README: all listed values are machine-learned estimates of what the stated method would give and should not be cited as calculations or measurements. Some random noise has been added.

System: the V_O–Co_i pair in rutile GeO2; functional: ML-predicted DFT-HSE06; binding energy (neutral pair from neutral constituents, energy released on pairing): 2.1 eV.
Result for an added silver atom on top of the layer and the C_Mo substitutional defect on neighbouring sites in monolayer MoSe₂, ML-predicted DFT-HSE06 level, binding energy (drop in energy from two distant neutral defects to one neutral pair): 2.09 eV.
According to ML-predicted DFT-HSE06, the binding energy for neutral defects (> 0 is attractive) for a bismuth substitutional on silicon adjacent to platinum at an interstitial site (Bi_Si–Pt_i) in sinoite (disilicon dinitride oxide) equals 1.86 eV.
For the complex binding energy (positive means attraction) for neutral pair from neutral constituents of a nearest-neighbor Ni_i–Sc_Zn pair in zinc-blende ZnSe (F-43m), ML-predicted DFT-HSE06 yields 1.4 eV.
Evaluating the pair binding energy (neutral defects, energy cost of separating the pair) for a pair made of Sb on the O site and Pt in an interstitial position (Sb_O–Ptᵢ) in IGZO (P2/m, No. 10, ordered alloy) with ML-predicted DFT-HSE06 gives about 2.0 eV.
Note that the ML-predicted DFT-HSE06 binding energy E$_{b}$ (neutral defects, energy released on pairing) for a pair made of a nickel interstitial defect and zirconium replacing calcium in fluorite calcium fluoride is 0.6 eV.
The value we adopt for the ML-predicted DFT-HSE06 association energy for neutral defects (energy cost of separating the pair) of a pair made of silver at an interstitial site and a vacant gallium site (Ag_i–Va_Ga) in gallium(III) nitride is about 7.77 eV.
When bismuth substituting for oxygen paired with platinum at an interstitial site in zircon-type ZrSiO4 is treated with ML-predicted DFT-HSE06, the association energy for neutral defects (> 0 is attractive) is 5.3 eV.
This section concerns Ba on Ti's site next to Te on O's site in anatase TiO2 (I41/amd), whose binding energy (positive if they attract) (between neutral defects) in ML-predicted DFT-HSE06 is 2.50 eV.
For reference, the ML-predicted DFT-HSE06 E_bind (neutral defects, isolated defects minus complex) for the Se(O)–Mo(i) center in rhombohedral LaAlO3 is 0.3 eV.
The association energy (> 0 is attractive) for neutral pair from neutral constituents for a vacancy of C next to interstitial Pt in 3C-SiC (F-43m), according to ML-predicted DFT-HSE06, is 7.39 eV.
With ML-predicted DFT-HSE06, the binding energy (positive if they attract) (between neutral defects) for a V_La-In_La pair in hexagonal lanthana is 0.2 eV.
Using ML-predicted DFT-HSE06, we find that the binding energy of the complex for neutral pair from neutral constituents (positive = bound) for Cu on Sc's site next to interstitial Ru in cubic Sc2O3 (Ia-3) is about 4.93 eV.
In this work, the neutral binding energy (referenced to the two isolated neutral defects, positive if pairing is favoured) for a vacancy on the Mo sublattice and indium substituting for Mo in adjacent positions in the monolayer MoSe₂ lattice at the ML-predicted DFT-HSE06 level is 1.27 eV.
Density functional theory with ML-predicted DFT-HSE06 puts the association energy (neutral pair from neutral constituents, energy released on pairing) for the (Zn_i–H_O) defect complex in rutile germanium dioxide (P4_2/mnm, No. 136) at 1.72 eV.
ML-predicted DFT-HSE06 | vanadium on Cd's site next to interstitial Ti in zinc-blende CdTe (F-43m) | binding energy of the complex for neutral defects (energy cost of separating the pair) | 1.8 eV
Checked the ML-predicted DFT-HSE06 binding energy (positive if they attract) (between neutral defects) for the vacancy–Co complex (V_O–Co_Mg) in magnesium oxide (MgO) and got about 1.9 eV.
